Formula; Symmetry; Case; Theory; Remark; Result
MgZnAl14; Amm2; (102) surface; ML-r²SCAN; -; E_surf 0.88 J/m^2
Y3O4Br; Cmcm; Ca_O; ML-r2SCAN with HSE06 band edges; further charges may be stable; trap level Et − Ev (+1/0) 4.77 eV